Formula & Symmetry & Functional & Hole effective mass [m₀] \\
\hline
Pr4O4(AsO4)I & P42/m & ML-DFT (r2SCAN) & 3.6 \\
CrO6TiY & Cc & ML-r²SCAN+U & 5.7 \\